Estimated by a model fitted to DFT

zircon, ZrSiO4, Fe on Zr's site next to Y on Zr's site / ML-estimated HSE06 (remark: shallow levels aren't counted) / -1/-2 charge-state transition energy above the VBM: 1.73 eV
zinc-blende GaP, nearest-neighbour pair of B occupying one Ga site and Ga occupying one P site / ML-predicted HSE06 (remark: shallow levels aren't counted) / energy of the +1/0 transition above the valence band top: 0.38 eV
bulk 2H-WS2, C on the S site next to a Co atom at an interstitial site / surrogate HSE06 (remark: shallow levels aren't counted) / +1/0 ionization level above the VBM: 0.11 eV
bulk hexagonal BN, vacancy on the N sublattice and substitutional In on the B site side by side / ML-predicted HSE06 (remark: shallow levels aren't counted) / +1/0 level, VBM-referenced: 2.73 eV
HfZrO4 (Pc), Sc on Zr's site next to Ti on Hf's site, an ordered alloy / estimated HSE06 (remark: shallow levels aren't counted) / +1/0 charge-state transition energy above the VBM: 0.61 eV
monoclinic Ga2O3, C on O's site next to P on Ga's site / surrogate HSE06 (remark: shallow levels aren't counted) / (+2/+1) level measured from the valence band maximum: 2.69 eV
wurtzite AlN (P63mc), O interstitial as a nearest neighbour of P at a site normally held by N / ML-HSE06 (remark: shallow levels aren't counted) / +4/+3 charge-state transition energy above the VBM: 0.44 eV
monoclinic HfO2, V_Hf defect and the As-on-Hf substitution on neighbouring sites / surrogate HSE06 (remark: shallow levels aren't counted) / location of ε(0/-3) above the valence band edge: 1.8 eV
cubic Sc2O3 (Ia-3), vacancy of O next to interstitial Fe / estimated HSE06 (remark: shallow levels aren't counted) / location of ε(0/-1) above the valence band edge: 5.23 eV
bixbyite Y2O3, Ti on the Y sublattice adjacent to substitutional Sr on the Y site / ML-predicted HSE06 (remark: shallow levels aren't counted) / -1/-2 ionization level above the VBM: 5.3 eV
wurtzite GaN, Se_N-V_Ga pair / ML-HSE06 (remark: shallow levels aren't counted) / (+1/0) level measured from the valence band maximum: 0.98 eV
germanium, Zn-on-Ge substitution as a nearest neighbour of the Ni interstitial / estimated HSE06 (remark: shallow levels aren't counted) / transition level above valence band (0/-1): 0.04 eV
diamond, first-neighbour pair formed by substitutional Zn on the C site and one Mn atom in an interstitial position / ML-HSE06 (remark: shallow levels aren't counted) / ε(+2/+1) referenced to the valence band edge: 0.29 eV
zinc-blende ZnTe, substitutional Mg on the Zn site adjacent to the C-on-Te substitution / ML-HSE06 (remark: shallow levels aren't counted) / E(0/-2) − E_VBM: 0.39 eV
SiGe, ordered as zinc blende (the real alloy is random), N-on-Ge substitution in the first coordination shell of a vacancy on the Ge sublattice / ML-estimated HSE06 (remark: shallow levels aren't counted) / transition level above valence band (0/-1): 0.36 eV
rutile GeO2 (P42/mnm), Be_i-Li_i complex / ML-predicted HSE06 (remark: shallow levels aren't counted) / transition level above valence band (+3/+1): 3.43 eV